Surrogate-model predictions for materials that may not exist

Q: What does ML-r2SCAN give for PdPo4S8 (R-3m)?
A: The unscreened plasma frequency is 1.62 eV.

Task: estimate the ML-r2SCAN result for Rb3GeS3 (P-1).
Answer: ion-clamped dielectric constant (r²SCAN) 3.57